{"formula": "Sr2CaAu2", "sg": "P4/mbm", "xc": "ML-DFT-r2SCAN", "estimated band gap with spin-orbit coupling [eV]": 0.00}
{"formula": "Sr6Ce3Zn3SnSe17", "sg": "Cm", "xc": "ML-DFT-HSE06", "estimated band gap with spin-orbit coupling [eV]": 1.40}
{"formula": "BeCu₂SiS₄", "sg": "P-42m, No. 111", "xc": "ML-DFT-r2SCAN", "estimated band gap with spin-orbit coupling [eV]": 1.55}
{"formula": "GaRuIrBa", "sg": "R3m, No. 160", "xc": "ML-DFT-r2SCAN", "estimated band gap with spin-orbit coupling [eV]": 0.00}